Estimates for ideal, clean interfaces

[ML-estimated r2SCAN+rVV10] film of YAg (111) on Sb (0001): work of interfacial separation = 2.01 J/m^2
[ML-estimated r2SCAN+rVV10] film of LaSeF (10-10) on Ge (110): work of interfacial separation = 0.47 J/m^2
[ML-estimated r2SCAN+rVV10] Cd (0001)/B-ended aluminium diboride-type ScB₂ (0001) interface (remark: this method has passed no lab check, and failed one on pairs that react): work of separation (WoS) = 2.15 J/m^2
[ML-estimated r2SCAN+rVV10] film of Cu₂ZnGeSe₄ (001) on Bi₂TeO₆ (010): work of interfacial separation = 0.82 J/m^2
[ML-estimated r2SCAN+rVV10] film of ZnO (10-10) on MgGeAs₂ (100): work of interfacial separation = 1.34 J/m^2
[ML-estimated r2SCAN+rVV10] F-43m AlSb(111)A on F-43m GaSb(111)A: work of interfacial separation = 1.66 J/m^2
[ML-estimated r2SCAN+rVV10] I-42d CuGaSe2(110) on Immm Sr2PdO3(001): work of interfacial separation = 0.57 J/m^2
[ML-estimated r2SCAN+rVV10] film of Pt₂Si (101) on CaSb₂O₆ (10-11) (remark: this method failed a lab check: work of separation): work of interfacial separation = 1.22 J/m^2
[ML-estimated r2SCAN+rVV10] film of VRh₃ (111) on AlB₂ (0001): work of interfacial separation = 4.72 J/m^2
[ML-estimated r2SCAN+rVV10] film of Mo (111) on InGaO₃ (0001) (remark: this method failed a lab check: work of separation): work of interfacial separation = 2.35 J/m^2
[ML-estimated r2SCAN+rVV10] Zn (0001)/orthorhombic perovskite-type LaGaO₃ (010) interface (remark: this method failed a lab check: a work of adhesion's change between two substrates): work of separation (WoS) = 1.49 J/m^2
[ML-estimated r2SCAN+rVV10] Be (0001)/MoN-ended δ-MoN-type MoN (11−20) interface (remark: this method has passed no lab check, and failed one on pairs that react): work of separation (WoS) = 3.27 J/m^2
[ML-estimated r2SCAN+rVV10] film of hexagonal La (0001) on cubic ZnS (111)B (remark: this method failed a lab check: work of separation): work of interfacial separation = 1.99 J/m^2
[ML-estimated r2SCAN+rVV10] film of RbDyO₂ (0001) on CsS (010): work of interfacial separation = 0.23 J/m^2
[ML-estimated r2SCAN+rVV10] film of Sr₄As₂O (001) on ZnWO₄ (010): work of interfacial separation = 1.26 J/m^2
[ML-estimated r2SCAN+rVV10] film of Nb₂AlC (0001) on TaAs₂ (20-1): work of interfacial separation = 3.92 J/m^2
[ML-estimated r2SCAN+rVV10] P63/mmc Re(0001) on Pnma TcP3(100) (remark: this method failed a lab check: work of separation): work of interfacial separation = 3.61 J/m^2
[ML-estimated r2SCAN+rVV10] film of ThSiO₄ (110) on CsAgO (100): work of interfacial separation = 0.82 J/m^2
[ML-estimated r2SCAN+rVV10] film of Be (0001) on Mo₃Si (111): work of interfacial separation = 3.98 J/m^2
[ML-estimated r2SCAN+rVV10] I-43d Cu15Si4(110) on P6222 NbSi2(10-10): work of interfacial separation = 3.57 J/m^2
[ML-estimated r2SCAN+rVV10] Na (110)/rock salt-type CaO (110) interface (remark: this method failed a lab check: a work of adhesion's change between two substrates): work of separation (WoS) = 0.84 J/m^2
[ML-estimated r2SCAN+rVV10] film of NiSb (10-11) on Sb₂Te (0001): work of interfacial separation = 1.28 J/m^2
[ML-estimated r2SCAN+rVV10] film of Sr₂In₂O₅ (100) on cubic CuI (100): work of interfacial separation = 1.72 J/m^2
[ML-estimated r2SCAN+rVV10] film of Ru (0001) on FeBO₃ (0001) (remark: this method failed a lab check: work of separation): work of interfacial separation = 1.73 J/m^2